A fitted model's guesses for possibly hypothetical materials (not calculations).

ML-DFT (r2SCAN) run on PdCuOs2 (Pccn) finished: interband ε2 (5 eV) = 7.20
ML-DFT (r2SCAN) run on NaNd2RbO6 (P21/c), at 300 K finished: frequency below which heat is carried (50%) = 46.3 cm-1
ML-DFT (r2SCAN) run on Ca8AgZn2 (No. 12) finished: states at Fermi level = 0.91 per eV per atom
ML-r2SCAN with HSE06 band edges run on interface between RhGa and ZnO (000-1) (remark: this method failed a lab check) finished: hole barrier = 2.36 eV
ML-DFT (r2SCAN) run on Zr2Nb (No. 12) finished: interband ε2 (2 eV) = 20.8
ML-DFT (r2SCAN) run on AgCoSiO4 (No. 82) finished: estimated gap slope with log volume = 0.50 eV
ML-DFT (r2SCAN) run on ScInO2 (No. 216) finished: largest longitudinal e = 0.66 C/m²
ML-r2SCAN+rVV10 run on Mg2MnTe4 (No. 121) finished: isochoric specific heat at 298 K = 0.272 J/(g K)